We used a machine-learned model to estimate what the named method would give for every value below; these are not calculations or measurements. Some random noise has been added.

With estimated r2SCAN, the relaxed separation energy per unit area for the TiAl(101)/HfO2(111) (baddeleyite type) interface with a sheet density of 1.3e15 H atoms per cm² (remark: not checked against measurements) is 0.37 J/m2.
For a single O interstitial at the interface of SiGe(110) with an overlayer of Gd3Si5 (AlB2 type with ordered vacancies) (remark: an idealized interface), estimated r2SCAN gives the interface segregation energy as -2.8 eV.
Note that the estimated r2SCAN interface segregation energy (referenced to the dopant inside the semiconductor, negative if the best interface site attracts it) for an interstitial Ni atom at the junction of Ir2Si and Si(110) (remark: an idealized interface) is -1.9 eV.
For one S atom in an interstitial position in the interfacial region of Yb/SiGe(110) (remark: an idealized interface), the segregation energy per dopant atom expected from estimated r2SCAN is about -5.4 eV.
With exchange and correlation described by estimated HSE06, the binding energy (positive if they attract) (between neutral defects) for a complex of a Bi atom occupying a Sr lattice site and a Nb atom occupying a Sr lattice site in tetragonal SrTiO$_3$ is -0.3 eV.
Note that the estimated HSE06 pair binding energy (neutral pair from neutral constituents, positive if bound) for a vacancy of Si next to interstitial Ni in diamond cubic Si (Fd-3m) is 3.5 eV.
With the estimated r²SCAN+rVV10 functional, the relaxed work of separation (cost per unit area of detaching the film, with the impurity on the more favourable face) for rock salt-type TiN(001) covered first with a sheet density of 1.1e15 S atoms per cm² and then with Sn(100) (remark: this method has passed no lab check, and failed one on pairs that react) works out to about 1.4 J/m2.
Density functional theory with estimated HSE06 puts the binding energy (positive if they attract) (between neutral defects) for a defect pair of an Y-on-Ge substitution and a Nb-on-Si substitution in zinc blende Si<sub>0.5</sub>Ge<sub>0.5</sub> (No. 216, ordered alloy) at about 3.79 eV.
For the association energy (> 0 is attractive) for neutral pair from neutral constituents for the Ag-Sc pair (Ag_i–Sc_i) in zincblende ZnSe, the estimated HSE06 value is about 0.4 eV.
We report the estimated r2SCAN segregation energy (dopant energy at the best interface site minus that inside the semiconductor) for Pt at an interstitial site at the buried interface of Pd2Ge-covered Si(111) (remark: an idealized interface) as -1.5 eV.
System: an extra Zr atom between lattice sites trapped by the vacancy-centred AsV cluster in diamond cubic Si (Fd-3m); functional: estimated HSE06; trapping energy (energy released when the neutral cluster binds one more neutral interstitial): about 3.4 eV.
Property: segregation energy (energy change on moving the dopant from inside the semiconductor to its most stable interface site); system: Mn at an interstitial site at an interface site in the Cu2As/Si(001) stack (remark: an idealized interface); estimated r2SCAN value: about -1.0 eV.
